A fitted model's guesses for known or invented materials (not simulated directly)

[ML-r2SCAN+rVV10] potassium nitrate (11-20) with a sodium fluoride (100) overlayer (remark: this method failed a lab check): work of separation W_sep = 0.28 J/m^2
[ML-r²SCAN] orthorhombic Sc3SbO7 (Pca21, #29), T/K = 300: isotopically pure κ_ph = 3.3 W/m·K
[ML-r²SCAN] In6Ag5Pt (P63): intrinsic resistivity at 300 K = 13.1 μΩ-cm
[ML-r²SCAN] monoclinic In2RuMoSe6 (P21/c, #14): B_0 = 45.0 GPa